1. RuGe in Pnma: ML-r2SCAN cohesive energy 5.33 eV/atom
2. Sr3SiS4 in Pnma, #62: ML-r2SCAN minimum lattice thermal conductivity 0.676 W/(m K)
3. RaPdCl6 in R-3m, #166: ML-r2SCAN + spin-orbit coupling valence spin splitting coefficient α 0.0000 eV Å
4. CaMoO4 in I41/a, #88: ML-r2SCAN longitudinal sound speed 5.73 km/s
5. YIrSn2 in Cmcm, #63: ML-r2SCAN unscreened plasma energy of free electrons 3.67 eV
6. Ti4Sc2ZrN in P-3m1, #164: ML-r2SCAN unscreened plasma energy of free electrons 2.45 eV
7. Y6In in P63/m, #176: ML-r2SCAN magnetic moment 0.029 μB/atom
8. Mn2Pd7Au2 in Imm2, #44: ML-r2SCAN highest plasma frequency 4.18 eV
9. CaMgGe2 in Pnma: ML-r2SCAN reflectance (550 nm) 43.9 %
10. Hf2CuCo (102) in P4/mmm, #123: ML-r2SCAN tensile surface stress averaged over directions 2.17 N/m
11. KLiPbF6 in P-1, #2: ML-r2SCAN shifted to the HSE06 gap + spin-orbit coupling predicted onset above band gap 0.152 eV
12. KLaGeS4 in P21, (112) surface: ML-r2SCAN+rVV10 predicted gap at face 2.53 eV